## LaScNbVO6 (P21/c), T = 300 K
ML-r2SCAN results
isotopically pure κ_ph: 5.1 W/mK

## Ca4Ga6O13 (I-43m), temperature: 300
ML-r2SCAN results
Tr(κ_L)/3 of the isotopically pure material at 300 K (BTE, r2SCAN functional): 5.5 W/mK

## LiNbCoAl (F-43m), at 300 K
ML-r2SCAN results
isotopically pure κ_ph: 31.1 W/mK

## CdZnSeS (P3m1), T = 300 K
ML-r2SCAN results
isotopically pure κ_ph: 8.8 W/mK

## MgB2C2 (Cmce), T = 300 K
ML-r2SCAN results
isotopically pure κ_ph: 31.6 W/mK

## Zn5SnGeTe5Se2 (Cm)
ML-r2SCAN+rVV10 results
Tr(κ_L)/3 of the isotopically pure material at 300 K (BTE, r2SCAN functional): 2.94 W/mK

## Na2ZnGe2O6 (C2221), T = 300 K
ML-r2SCAN results
isotopically pure κ_ph: 2.02 W/mK

## AgIO3 (P-3m1), T = 300 K
ML-r2SCAN results
isotopically pure κ_ph: 0.90 W/mK

## Li4NpTl2O9 (I4mm), at 300 K
ML-r2SCAN results
isotopically pure κ_ph: 2.22 W/mK

## Ba3S4I2 (C2/c), T = 300 K
ML-r2SCAN+rVV10 results
isotopically pure κ_ph: 0.89 W/mK

## Sr3Ga3Ge2SbO14 (P321), at 300 K
ML-r2SCAN results
isotopically pure κ_ph: 1.73 W/mK

## Ag2Hf(IO3)6 (R-3), T = 300 K
ML-r2SCAN results
isotopically pure κ_ph: 0.91 W/mK